A fitted model's guesses for materials that may not exist (not calculations):

With ML-r2SCAN meta-GGA, we obtain for Ho<sub>2</sub>MgSi<sub>2</sub> [P4/mbm] an intrinsic resistivity at 300 K of 31 μΩ cm.
Calculations on Al<sub>3</sub>C [P1] with ML-r2SCAN meta-GGA yield an intrinsic resistivity at 300 K of 17 μΩ cm.
Calculations on Sc<sub>5</sub>Hf<sub>5</sub>Ge<sub>6</sub> [Amm2] with ML-r2SCAN meta-GGA yield an intrinsic resistivity at 300 K of 86 μΩ cm.
Calculations on Zr5Zn4Si4 [I4/m] with ML-DFT (PBEsol) yield an intrinsic resistivity at 300 K of 42 μΩ cm.